- rhombohedral CaPd4In2Ni [R-3m]: ML-DFT-r2SCAN average interband dielectric loss factor ε″ over the 800–2500 nm band 32.7
- trigonal Pd2Al4Ag3 [P3m1]: ML-DFT-r2SCAN average interband dielectric loss factor ε″ over the 800–2500 nm band 26.3
- hexagonal HoCoIn [P-62m]: ML-DFT-r2SCAN average interband dielectric loss factor ε″ over the 800–2500 nm band 36.7
- Sr2Mn2In2N [I41/amd]: ML-DFT-r2SCAN average interband dielectric loss factor ε″ over the 800–2500 nm band 22.9